Properties predicted by machine learning for materials that may not exist (not calculations).

When a CdSe$_{1-x}$Te$_{x}$ (x = 0.25)/Hg$_{0.3125}$Mg$_{0.6875}$Se$_{0.1875}$Te$_{0.8125}$ heterostructure, coherently strained to (110)-oriented InP is calculated with ML-HSE06 with spin–orbit coupling (remark: this method failed a lab check), the conduction band offset ΔE$_{c}$ (positive if lower in the first layer) is 0.5 eV.

We ran ML-r²SCAN on RhHf$_{3}$Zn$_{4}$ in No. 139 and found that its Drude plasma energy ħΩ_p is 3.0 eV.

We ran ML-r²SCAN on Li2Hf9Si6O6 in C2/m and found that its bulk elastic modulus is 133 GPa.

When the (012) surface of IrAsSe in Pca21 (from the bulk band edges) is calculated with ML-r²SCAN, the valence band maximum below the vacuum level is 5.7 eV.

We ran ML-r2SCAN+D3 on glassy Te$_{65}$Se$_{13}$Si$_{12}$Sb$_{10}$ (remark: a learned potential made the glass) and found that its per-atom formation energy is 0.0 eV atom⁻¹.

We ran ML-HSE on Ca$_{2}$BiInS$_{5}$ in No. 2 and found that its high-frequency dielectric constant ε$_{∞}$ is 6.5.

When glassy Si$_{0.59}$Zr$_{0.21}$Al$_{0.2}$O$_{1.01}$N$_{0.59}$ is calculated with ML-r2SCAN+rVV10 (remark: a learned potential made the glass), the material density is 3.4 g/cm^3.

When C on F's site in C11H12F2O4 in C2 is calculated with ML-HSE (remark: further charges may be stable), the (1+/0) charge transition level above the VBM is 1.0 eV.

We ran ML-GGA-PBEsol on Y$_{5}$Hf$_{2}$Fe$_{4}$Co$_{6}$Ru$_{3}$ in No. 225 and found that its electrical resistivity at 300 K is 73 μΩ·cm.

When YTaIr2Sb2 in Pmn21 is calculated with ML-r²SCAN, the estimated bandgap is 1.0 eV.

We ran ML-r²SCAN on amorphous SiO2/HfO2 with an oxide layer of 50% In and 50% Ca (remark: a learned potential made the glass; this method failed a lab check; the HfO2 is largely crystalline) and found that its Vth change is -0.58 V.

We ran ML-HSE on Ho2S3 in C2/c (remark: 4f levels left out) and found that its estimated bandgap is 2.5 eV.

We ran ML-r²SCAN on Cl in Al at 900 K and found that its Gibbs free energy of grain boundary segregation is -1.4 eV.

We ran ML-r2SCAN+rVV10 on a Tl$_{2}$TcCl$_{6}$(1 1 1) slab in No. 225 and found that its valence band maximum below the vacuum level is 6.6 eV.

We ran ML-r²SCAN on Ca$_{5}$Ta$_{2}$Rh$_{2}$N$_{6}$ in No. 36 and found that its bulk elastic modulus is 111 GPa.

When EuAg$_{5}$ in No. 191 is calculated with ML-r²SCAN, the heat of formation is -0.2 eV atom⁻¹.